# Learned estimates of DFT results for possibly hypothetical materials (not calculations)

gallium nitride/Mg0.0625Cd0.1875Zn0.75O heterojunction (substrate: ZnO(0001)); ML-HSE06 with spin–orbit coupling (remark: this method failed a lab check); conduction-band offset (Mg0.0625Cd0.1875Zn0.75O minus GaN): -0.67 eV
In0.4375Al0.5Ga0.0625As0.75Sb0.25/In0.25Al0.6875Ga0.0625As on GaSb(001); ML-HSE06 with spin–orbit coupling (remark: this method failed a lab check); conduction-band offset (In0.25Al0.6875Ga0.0625As minus In0.4375Al0.5Ga0.0625As0.75Sb0.25): 0.17 eV
In0.3125Al0.25Ga0.4375As/AlAs0.625Sb0.375 heterojunction (substrate: GaSb(001)); ML-HSE06 with spin–orbit coupling (remark: this method failed a lab check); conduction-band offset (AlAs0.625Sb0.375 minus In0.3125Al0.25Ga0.4375As): 0.59 eV
In0.9375Al0.0625As/In0.5Ga0.5Sb heterojunction (substrate: AlSb(001)); ML-HSE06 with spin–orbit coupling (remark: this method failed a lab check); conduction-band offset (In0.5Ga0.5Sb minus In0.9375Al0.0625As): 0.69 eV
Cd0.5Mg0.5S0.4375Se0.5625/aluminum antimonide heterojunction (substrate: InP(001)); ML-HSE06 with spin–orbit coupling (remark: this method failed a lab check); conduction-band offset (AlSb minus Cd0.5Mg0.5S0.4375Se0.5625): 0.58 eV
Al0.125Ga0.875As0.8125P0.1875/Al0.3125Ga0.6875P heterojunction (substrate: GaP(001)); ML-HSE06 with spin–orbit coupling (remark: this method failed a lab check); conduction-band offset (Al0.3125Ga0.6875P minus Al0.125Ga0.875As0.8125P0.1875): -0.13 eV
Hg0.125Zn0.875S0.375Te0.625/Al0.3125Ga0.6875As0.8125P0.1875 heterojunction (substrate: GaAs(110)); ML-HSE06 with spin–orbit coupling (remark: this method failed a lab check); conduction-band offset (Al0.3125Ga0.6875As0.8125P0.1875 minus Hg0.125Zn0.875S0.375Te0.625): 0.17 eV
Zn0.4375Cd0.5625Se/Al0.0625Ga0.9375As heterojunction (substrate: Zn0.625Cd0.375Se(001)); ML-HSE06 with spin–orbit coupling (remark: this method failed a lab check); conduction-band offset (Al0.0625Ga0.9375As minus Zn0.4375Cd0.5625Se): 0.19 eV
In0.625Al0.25Ga0.125P/Al0.1875Ga0.8125As0.75Sb0.25 heterojunction (substrate: GaAs(110)); ML-HSE06 with spin–orbit coupling (remark: this method failed a lab check); conduction-band offset (Al0.1875Ga0.8125As0.75Sb0.25 minus In0.625Al0.25Ga0.125P): -0.03 eV
InAs0.8125Sb0.1875/InAs0.75P0.25 heterojunction (substrate: Al0.4375Ga0.5625As0.25Sb0.75(001)); ML-HSE06 with spin–orbit coupling (remark: this method failed a lab check); conduction-band offset (InAs0.75P0.25 minus InAs0.8125Sb0.1875): 0.08 eV
In0.4375Al0.0625Ga0.5As/MgSe0.9375Te0.0625 heterojunction (substrate: InP(001)); ML-HSE06 with spin–orbit coupling (remark: this method failed a lab check); conduction-band offset (MgSe0.9375Te0.0625 minus In0.4375Al0.0625Ga0.5As): 0.91 eV
In0.25Ga0.75As/In0.0625Ga0.9375As0.3125Sb0.6875 heterojunction (substrate: Zn0.25Mg0.75S(001)); ML-HSE06 with spin–orbit coupling (remark: this method failed a lab check); conduction-band offset (In0.0625Ga0.9375As0.3125Sb0.6875 minus In0.25Ga0.75As): 0.26 eV